Values estimated by a neural network for possibly hypothetical materials (not first-principles results).

1. hexagonal CuPtS2 (space group P6222): ML-r2SCAN Pugh's ratio B/G 3.63
2. monoclinic Pt5Sb2Te2 (space group C2/m): ML-r2SCAN imaginary part of the dielectric function at 633 nm 21.2